ML-r2SCAN + spin-orbit coupling gives Si12H15BrO4S (space group P-1) an E_g (r2SCAN+SOC) of 3.22 eV.

ML-r2SCAN predicts that NaPd2Te2 (space group Cmcm, orthorhombic) has a Poisson ratio of 0.372.